Estimates, from a fitted model

ML-estimated stiffness coefficient C44 [GPa]
Fe0.9977Au0.0023 = 120
ScRhIn₅ (P4/mmm) = 39
Pb₃O₅ = 48
CsTmO₂ (I-42d) = 28
Tl₂Si₂O₇ = 55
Zr(TeO₄)₂ (P2₁3) = 54
Rb₈Si₄₄ = 50
ErCdNi₄ (F-43m) = 70
CsGdF₄ = 17
Ti₀.₉₆Li₀.₀₂₁V₀.₁₈₉Cr₁.₈₃ = 65
RhSF = 28
Hg₀.₉Zn₀.₁F = 12
Sc₅P₃ = 54
Sb₇.₇In₀.₃Te₃ = 30
TlCd₂I₂Cl₃ = 9
F₃RbSr = 16
Mg₃Al₂Ge₃O₁₂ garnet = 90
K3Nd2CdF11 = 19
DyB₂CCl₂ (I4/mmm) = 11
Rh₃Si = 100
Mn₅Ge = 77
Ho₆Be₂SiSe₄S₉ = 37
CrFeRe = 120
IrAg = 100
CuS4 = 18
TaTiV = 39
KBeF₃ = 14
ZrN12 = 10
Al₀.₈Co₆.₃₂Mo₀.₆₆W₀.₂₂ = 140
Ni₀.₈₈Rh₀.₁₂ = 130
PrGa₄In₈ (I4/mmm) = 21
Ca₃Al₂Si₂.₅₅Ge₀.₄₅O₁₂ = 100